According to ML-r²SCAN, H2 S1 Y2 (01-11) [P-3m1] has a work function of 2.63 eV.